At the ML-r2SCAN level, non-crystalline (CaO)0.705(P2O5)0.156(SrO)0.139 (remark: a learned potential made the glass) shows a static dielectric constant of 11.1.